A fitted model's guesses.

| formula | symmetry | case | method | remark | result |
|---|---|---|---|---|---|
| Cu3Au(111) on NaCl(001) | - | - | ML-r²SCAN+rVV10 with HSE06 band edges | - | ΦBn 3.18 eV |
| rhombohedral CaTiO3 (calcium titanium oxide) | R-3, #148 | - | ML-DFT (r2SCAN) | - | orientation-averaged linear expansion coefficient α(300 K) 8.5 ppm/°C |
| trigonal Al2O8Si2V | P-3, #147 | - | ML-r²SCAN+U+rVV10 | - | bulk modulus B 130 GPa |
| Ba0.5Sr0.5Zr0.25Ge0.75O3/KNbO3 heterojunction, coherently strained to (001)-oriented GdScO3 | - | - | an ML model of a dielectric-dependent hybrid+SOC | this method failed a lab check | CBO (KNbO3 relative to Ba0.5Sr0.5Zr0.25Ge0.75O3) -1.31 eV |
| triclinic In2S3Si | P-1, #2 | - | ML-r²SCAN+rVV10 | - | hole effective mass mh* 0.57 mₑ |
| orthorhombic Ga2PtSr | Cmcm, #63 | (0 1 0) surface plane | ML-DFT (r2SCAN) | - | workfunction 2.23 eV |
| orthorhombic Al2Te2Y7 | Imm2, #44 | - | ML-hybrid DFT (HSE06) | - | predicted bandgap 0.00 eV |
| orthorhombic BLa3N2O3 | Pnma, #62 | temperature: 300 K | ML-DFT (r2SCAN) | - | isotopically pure lattice thermal conductivity 2.91 W/m·K |